# Predictions of a model fitted to DFT for known or invented materials

With ML-r2SCAN+rVV10 with HSE06 band edges, we obtain for the Sb_Sn defect in BaAg2SnSeS3 in P1 (in the growth environment that most promotes this defect) (remark: further charges may be stable) a defect formation energy at the valence band maximum (q = +1) of 0.60 eV.

With ML-r2SCAN with HSE06 band edges, we obtain for the N_O defect in Pb2NbO2(SeO3)2Cl in P2_1 (in the growth environment that most promotes this defect) (remark: further charges may be stable) a defect formation energy at the valence band maximum (q = +1) of 3.08 eV.

With ML-r2SCAN+rVV10 with HSE06 band edges, we obtain for the Te_As defect in Ba2SrAs4 in Fdd2 (in the growth environment that most promotes this defect) (remark: further charges may be stable) a defect formation energy at the valence band maximum (q = +1) of 0.40 eV.

Calculations on the Se_P defect in BeGa4P4Se in R3m (in the growth environment that most promotes this defect) with ML-r2SCAN with HSE06 band edges (remark: further charges may be stable) yield a defect formation energy at the valence band maximum (q = +1) of -0.70 eV.

Calculations on In on O's site in SnGe7Se6O2 in C2 (in the growth that favours it most) with ML-r2SCAN+rVV10 with HSE06 band edges (remark: further charges may be stable) yield a defect formation energy at the valence band maximum (q = +1) of 2.08 eV.

Calculations on interstitial Na in Na2AuAs in Cmcm (in the growth that favours it most) with ML-r2SCAN+rVV10 with HSE06 band edges (remark: further charges may be stable) yield a defect formation energy at the valence band maximum (q = +1) of 0.46 eV.

Calculations on Ba on Cd's site in Cd3SiO5 in P4/nmm (in the growth that favours it most) with ML-r2SCAN with HSE06 band edges (remark: further charges may be stable) yield a defect formation energy at the valence band maximum (q = +1) of 0.27 eV.

Calculations on Ga on Te's site in Rb2PdTeS in Imm2 (in the growth that favours it most) with ML-r2SCAN+rVV10 with HSE06 band edges (remark: further charges may be stable) yield a defect formation energy at the valence band maximum (q = +1) of 1.54 eV.

With ML-r2SCAN with HSE06 band edges, we obtain for La on Ba's site in Ba3Al3Ge2SbO14 in P321 (in the growth that favours it most) (remark: further charges may be stable) a defect formation energy at the valence band maximum (q = +1) of -3.04 eV.

With ML-r2SCAN with HSE06 band edges, we obtain for the H_i defect in BaSr2GaO4F in I4/mcm (in the growth environment that most promotes this defect) (remark: further charges may be stable) a defect formation energy at the valence band maximum (q = +1) of -1.81 eV.

Calculations on the Nb_B defect in RhBO3 in R-3 (in the growth environment that most promotes this defect) with ML-r2SCAN with HSE06 band edges (remark: further charges may be stable) yield a defect formation energy at the valence band maximum (q = +1) of 1.59 eV.

Calculations on Be on Cs's site in Cs4BeGe2Se7 in Cc (in the growth that favours it most) with ML-r2SCAN with HSE06 band edges (remark: further charges may be stable) yield a defect formation energy at the valence band maximum (q = +1) of 0.72 eV.